Crystal	Symmetry	Functional	Compression modulus [GPa]
Cu$_{2}$Mg$_{4}$GaN$_{4}$	P4/ncc	ML-r²SCAN	118
Zn3Co3(AsO4)4	P21/c	ML-r2SCAN+U	94